Estimates, from a fitted model

Columns: ML-estimated fundamental gap [eV]; ML-estimated Debye temperature [K]; ML-estimated thermal conductivity λ [W/(m K)]; ML-estimated ΔH_f [eV/atom]; ML-estimated point of fusion [K]
In0.85Ga0.15Sb0.23As0.77 | 0.34 240 4.74 -0.25 1037
CsCoO3 | 1.51 209 1.68 -1.23 861
Rb9Y2Sb5 | 1.01 139 0.68 -0.65 1047
PrSbO4 | 3.75 421 4.51 -2.65 1961
Ga0.7In0.3CuTe2 | 1.19 216 3.45 -0.35 1055
SrNi0.7Zn0.3SO | 1.63 311 1.99 -1.90 1624
Cu2.1033I0.1107Mg0.935Ge1.019Se4 [I-4] | 1.61 253 1.86 -0.58 1101
K5Li6(BO2)11 | 6.64 448 2.34 -2.61 1146
SrSn4P6Si2O28 | 5.07 492 2.97 -2.54 1475
Sn0.87Sb0.13O2 | 3.91 526 27.0 -1.92 1867
GaN0.9S0.1 | 3.07 577 27.3 -0.74 2117
Ge2Sb2Te4Se0.15O0.85 | 0.66 185 0.50 -0.33 763
Ba2.9Sr0.1Nb2ZnO9 | 3.75 389 2.04 -3.06 1954
K6Cu(SeO5)2 | 2.57 274 1.51 -1.58 970
Zn0.63Cd0.37Te | 1.96 194 2.54 -0.55 1305
Cs2EuCd3Se5 | 1.95 152 0.70 -1.25 1279